Q: What does ML-DFT-r2SCAN give for the (10-10) face of Ga3Au (space group No. 194)?
A: The directionally averaged tensile surface stress is 1.0 N/m.

Q: What does ML-DFT-r2SCAN give for PrZn11 (space group No. 141)?
A: The DOS(EF) is 0.21 per eV per atom.

Task: estimate the ML-DFT-r2SCAN result for MnCsCr4P8 (space group No. 216).
Answer: transverse wave speed cT 3.0 km/s

Task: estimate the ML-r2SCAN+rVV10 result for CaTe (space group No. 1).
Answer: Debye temperature ΘD based on the mean phonon frequency ⟨ω⟩ 235 K

Task: estimate the ML-DFT-r2SCAN result for CsTiON (space group No. 61) (calculated at 300 K).
Answer: percentage contribution of tunneling to thermal conductivity 12

Q: What does ML-DFT-r2SCAN give for BaPtYO6 (space group No. 3)?
A: The estimated energy gap including spin-orbit interaction is 0.1 eV.

Q: What does ML-DFT-r2SCAN give for Ba2SnO2Po2 (space group No. 9)?
A: The vibrational free energy at 50 K is 27 meV atom⁻¹.

Q: What does ML-DFT-r2SCAN give for Y2ZrFe3Ge6Ir2 (space group No. 123)?
A: The vl is 4.9 km/s.

Task: estimate the ML-r2SCAN + spin-orbit coupling result for CsPbBiCl6 (space group No. 1).
Answer: CB spin splitting 129 meV

Task: estimate the ML-DFT-r2SCAN result for CaMg30ZnO32 (space group No. 123).
Answer: energy separation ΔE to the next valence band 0.02 eV

Task: estimate the ML-DFT-r2SCAN result for MnPdPt (space group No. 139).
Answer: fraction of incident sunlight absorbed by an opaque specimen 37 %

Task: estimate the ML-DFT-r2SCAN result for LaCu2O4 (space group No. 5).
Answer: phonon zero-point energy EZP 60 meV atom⁻¹

Q: What does ML-r2SCAN+rVV10 give for TlSbO2 (space group No. 11)?
A: The electron effective mass mn* (density of states) is 0.7 m₀.

Task: estimate the ML-DFT-r2SCAN result for Ra4Zn4As3PO2 (space group No. 7).
Answer: density of states effective mass of holes 1.1 m₀

Q: What does ML-DFT-r2SCAN give for YLa2MgO (space group P4/mmm)?
A: The Poisson's ratio ν is 0.26.

Q: What does ML-r2SCAN+U give for MgCo2Tc2O8 (space group No. 44)?
A: The estimated energy gap including spin-orbit interaction is 1.4 eV.